# Properties predicted by machine learning for known or invented materials (not calculations)

ML-r2SCAN+rVV10 run on Ca3 Se4 Sn1 (space group #55) finished: bulk over shear modulus = 1.62